Approximate values from a learned model for known or invented materials (not first-principles results).

[ML-r2SCAN] Ra2ScTaO6 (Fm-3m): Debye temperature of the mean phonon frequency = 563 K
[ML-r2SCAN] W2TeSe3 (P63/mmc): Debye temperature of the mean phonon frequency = 340 K
[ML-r2SCAN] DyPtP (P63/mmc): Debye temperature of the mean phonon frequency = 305 K
[ML-r2SCAN] Mg4Sb4As2SeO12 (I-43m): Debye temperature of the mean phonon frequency = 636 K
[ML-r²SCAN+U] BiAlSO6 (P-31c): Debye temperature of the mean phonon frequency = 883 K
[ML-r²SCAN+U] Mg2FeVO6 (R3): Debye temperature of the mean phonon frequency = 751 K
[ML-r2SCAN] BaZrGe2O7 (C2): Debye temperature of the mean phonon frequency = 706 K
[ML-r²SCAN+rVV10] Ba3NbHgF5 (C2): Debye temperature of the mean phonon frequency = 316 K
[ML-r²SCAN+U] ZnYF6 (R-3): Debye temperature of the mean phonon frequency = 437 K
[ML-r²SCAN+U] MnCrBi2Se4O4 (P2/m): Debye temperature of the mean phonon frequency = 432 K
[ML-r²SCAN+U] Sr3TiVO7 (I4mm): Debye temperature of the mean phonon frequency = 597 K
[ML-r2SCAN] Pt3SiC (Pm-3m): Debye temperature of the mean phonon frequency = 418 K